Surrogate-model predictions

| formula | symmetry | system | method | result |
|---|---|---|---|---|
| bixbyite In2O3 | - | C on O's site next to S on O's site | ML-estimated HSE06 | binding energy (positive if they attract) (C_O(+6) + S_O(+2) → C_O–S_O(+8)) -2.28 eV |
| β-SiC | - | C monovacancy immediately neighbouring the P_Si substitutional defect | ML-estimated HSE06 | binding energy evaluated at mid-gap -0.29 eV |
| zinc-blende InP | F-43m | Ti on In's site next to a vacancy of In | ML-predicted HSE06 | Fermi-level-dependent binding energy at the valence band's top 0.18 eV |
| diamond cubic Si | Fd-3m | nearest-neighbor pair of Sb on the Si site and Pd replacing a Si atom | estimated HSE06 | binding energy for E_F pinned at the conduction band's bottom 0.69 eV |
| monoclinic Ga2O3 | - | Li on Ga's site next to Se on O's site | ML-predicted HSE06 | complex binding energy with E_F at the host's own trapped hole's level 4.84 eV |
| diamond (C) | - | interstitial Cu next to interstitial Ni | ML-estimated HSE06 | binding energy (positive if they attract) (Cu_i(+1) + Ni_i(+1) → Cu_i–Ni_i(+2)) -0.86 eV |
| monoclinic HfO2 | P21/c | complex of interstitial Cu and interstitial Fe | surrogate HSE06 | binding energy of the pair in charge state +5 -0.98 eV |
| wurtzite GaN | - | Ba_Ga-Te_N complex | ML-HSE06 | binding energy associated with Ba_Ga(0) + Te_N(+1) → Ba_Ga–Te_N(+1) 0.93 eV |
| w-AlN | - | B occupying one Al site with I substituting for N as its nearest neighbour | ML-estimated HSE06 | pair binding energy (B_Al(0) + I_N(+2) → B_Al–I_N(+2)) 1.39 eV |
| α-Al2O3 | - | Cu on Al's site next to Ni on Al's site | ML-HSE06 | equilibrium binding energy at the conduction band's bottom -1.35 eV |
| quartz (SiO2) | P3221 | Sb-on-Si substitution paired with an empty O lattice site at nearest-neighbour distance | surrogate HSE06 | charge-conserving binding energy for Sb_Si(+1) + v_O(+1) → Sb_Si–v_O(+2) 1.43 eV |
| SiGe, ordered as zinc blende (the real alloy is random) | - | C_Si-Pt_Si pair | surrogate HSE06 | pair binding energy for a Fermi level at the conduction band's bottom 0.16 eV |
| monoclinic ZrO2 | - | B substituting for Zr next to a Te atom occupying an O site | ML-estimated HSE06 | binding energy (positive if they attract) (B_Zr(-1) + Te_O(+4) → B_Zr–Te_O(+3)) 4.23 eV |
| wurtzite ZnO | - | K_Zn-Si_O complex | ML-HSE06 | neutral complex dissociation energy 2.16 eV |
| InGaZnO4 | P2/m | 1NN complex of the Sr_Ga substitutional defect with Si at a site normally held by Ga, an ordered alloy | ML-estimated HSE06 | energy released by the reaction Si_Ga(+1) + Sr_Ga(0) → Si_Ga–Sr_Ga(+1) 0.42 eV |
| zinc-blende GaAs | F-43m | La_Ga-Sn_Ga complex | ML-predicted HSE06 | energy lowering upon pairing, La_Ga(0) + Sn_Ga(+1) → La_Ga–Sn_Ga(+1) -0.01 eV |